c-BN (100) with a cubic YSb (100) overlayer was studied in ML-r²SCAN+rVV10 with HSE06 band edges (remark: this method failed a lab check), where its n-type barrier height equals 3.45 eV.

Within ML-r²SCAN+rVV10, a (001)-oriented RuMgY2C surface [P4/mmm] is found to have a work function of 3.36 eV.

Within ML-r²SCAN+U, MgPbLi2O4 [I-4m2] (remark: without LO-TO splitting) is found to have a highest phonon wavenumber at q = 0 (without LO–TO splitting) of 560 cm⁻¹.

Cs2Si2RuC4 [P21/m] was studied in ML-DFT (r2SCAN) (remark: without LO-TO splitting), where its highest phonon wavenumber at q = 0 (without LO–TO splitting) equals 1550 cm⁻¹.

melt-quenched amorphous HfO2-TiO2-La2O3 (41.6 mol% TiO2 and 15.6 mol% La2O3, balance HfO2) was studied in ML-r²SCAN+rVV10 (remark: a learned potential made the glass), where its density equals 6.66 g/cm3.

Within ML-RPBE, a (001)-oriented In2ZnTe4 surface [P-42m] is found to have a H adsorption energy (RPBE) of 1.17 eV.

Within ML-r²SCAN+U, Fe6AlLi3Na2O13 [Pnma] is found to have a CBM effective mass of 5.1 mₑ.

Within ML-HSE06 + spin-orbit coupling, the interface of ZnSe0.5625S0.4375 with Al0.0625Ga0.9375As0.5P0.5, pseudomorphic on Zn0.6875Cd0.3125S(110) (remark: this method failed a lab check) is found to have a conduction band offset ΔEc (positive if lower in ZnS0.4375Se0.5625) of 0.19 eV.

Within ML-DFT (r2SCAN), a (001)-oriented Ta3AgO8 surface [P21/c] is found to have an ionization energy of 7.30 eV.

a-Zr78B15Fe7 was studied in ML-DFT (r2SCAN) (remark: a learned potential made the glass; the modulus is about 15% above a fully relaxed glass's), where its elastic modulus equals 78 GPa.

a bilayer of RuOBr2 was studied in ML-r²SCAN+rVV10 (remark: this method failed a lab check), where its separation work equals 0.276 J/m².

the interface of SrZrO3 with KNbO3, pseudomorphic on CaHfO3(001) was studied in an ML model of a dielectric-dependent hybrid + spin-orbit coupling (remark: this method failed a lab check), where its conduction band offset ΔEc (positive if lower in SrZrO3) equals -2.53 eV.

Within ML-r²SCAN+rVV10 with HSE06 band edges, orthorhombic CaZrO3 (010) with a C15 PrMg2 (100) overlayer (remark: this method failed a lab check; 4f levels left out) is found to have an n-type barrier height of 0.95 eV.

Within ML-DD-RSH-CAM, Cr_Zr in Zr2CrO6 [P-1] (remark: further charges may be stable) is found to have a (-/0) acceptor level above the valence band of 1.26 eV.

Within ML-HSE06 + spin-orbit coupling, Al0.625Ga0.375As0.5625P0.4375/In0.1875Ga0.8125As0.75P0.25 on AlAs(001) (remark: this method failed a lab check) is found to have a valence band offset ΔEv (positive if lower in In0.1875Ga0.8125As0.75P0.25) of -0.41 eV.

Within ML-DFT (r2SCAN), Zn2LiKO3 [P42/mnm] is found to have a low-frequency dielectric constant of 9.6.

ZnSnAsSb [I212121] was studied in ML-DFT (r2SCAN) (remark: without LO-TO splitting), where its highest phonon wavenumber at q = 0 (without LO–TO splitting) equals 221 cm⁻¹.

single-layer ZrS2 in contact with Ta (111) was studied in ML-r²SCAN+rVV10 with HSE06 band edges (remark: this method failed a lab check), where its n-type barrier height equals 0.61 eV.

Rh(111) on MoC(10−10) (tungsten carbide structure) was studied in ML-r²SCAN+rVV10 (remark: this method failed a lab check), where its work of interfacial separation per unit area equals 5.22 J/m².

a (010)-oriented YCa surface [Cmcm] was studied in ML-DFT (r2SCAN), where its γ_surf equals 0.62 J/m².

Within ML-r²SCAN+rVV10, R-3m RbTbSe2(0001) on R3m GeTe(11-20) (remark: this method failed a lab check) is found to have an interface separation energy of 0.28 J/m².

InAs0.625P0.375/AlP0.4375Sb0.5625 on AlP0.375Sb0.625(001) was studied in ML-HSE06 + spin-orbit coupling (remark: this method failed a lab check), where its conduction band offset ΔEc (positive if lower in InAs0.625P0.375) equals 0.70 eV.

single-layer PdSe2 in contact with Cu3Au (111) was studied in ML-r²SCAN+rVV10, where its ideal work of separation (unrelaxed) equals 1.46 J/m².

W(110) on Nb2C(01−12) (anti-CdI2 structure) was studied in ML-r²SCAN+rVV10 (remark: this method failed a lab check), where its work of interfacial separation per unit area equals 4.27 J/m².